# Output of a DFT surrogate for materials that may not exist

Ag₂LiGdBr₆ (#146) was studied in ML-r2SCAN+rVV10, where its net magnetization equals 0.268 T.
Within ML-r2SCAN+rVV10, KMgMoF₆ (#74) is found to have a net magnetization of 0.145 T.
YNiGe (P4/nmm) was studied in ML-r2SCAN, where its net magnetization equals 0.040 T.
TeMo4WO14 (P212121) was studied in ML-r2SCAN+rVV10, where its net magnetization equals 0.003 T.